Predictions of a model fitted to DFT for known or invented materials.

Crystal & Functional & Remark & Formation energy [eV/atom] \\
\hline
amorphous As17S76Se7 & ML-r2SCAN+D3 & a learned potential made the glass & 0.02 \\
glassy Ge–Si–Te (44 at.% Ge, 32 at.% Si and 24 at.% Te) & ML-r2SCAN+D3 & a learned potential made the glass & 0.00 \\
glassy SiLaOx (Si:La = 63:37) & ML-r2SCAN & a learned potential made the glass & -3.24 \\
glassy SiAlYOx (Si:Al:Y = 67:24:9) & ML-r2SCAN & a learned potential made the glass & -3.03 \\
glassy Ga–Si–Sb–Te (2 at.% Ga, 56 at.% Si, 8 at.% Sb and 34 at.% Te) & ML-r2SCAN+D3 & a learned potential made the glass & -0.01 \\
glassy Sb–Te (19 at.% Sb and 81 at.% Te) & ML-r2SCAN+D3 & a learned potential made the glass & 0.05 \\
amorphous Ge53Al25Sr22 oxynitride with 32% N & ML-r2SCAN & a learned potential made the glass & -2.05 \\
amorphous Ge27Se48S25 & ML-r2SCAN+D3 & a learned potential made the glass & -0.17 \\